Estimates, from a fitted model

Columns: ML-estimated refractive index; ML-estimated room-temperature thermal conductivity [W m⁻¹ K⁻¹]; ML-estimated optical dielectric constant
K2H2SO5, 1.47, 1.1, 2.19
CuGeN2, 3.02, 23, 8.5
Cs2MgF4, 1.47, 1.1, 2.15
Hg3Cs2H2Cl8O, 1.73, 0.34, 3.01
CaZnSiS4, 2.20, 1.7, 4.92
CaZrSi2Te7 (C2), 3.31, 0.72, 9.6
Y3Se2O6Cl5, 1.75, 2.0, 3.14
Sr2.4Ca0.6NiPtO6, 2.08, 2.1, 4.33
Mg2IClO5, 1.71, 1.9, 2.96
CsSbCl4, 1.84, 0.41, 3.40
ZnAgCl3, 1.76, 0.50, 3.11
Al2FeS4, 2.43, 2.8, 5.9
Mo3Cd3Mg3Cs2S16, 2.28, 1.1, 4.79
SbH7C3SN2O4, 1.82, 1.4, 3.25
Yb4TiSe4O4, 2.59, 1.4, 7.6
Ni7Si3O12F2, 1.84, 5.6, 3.28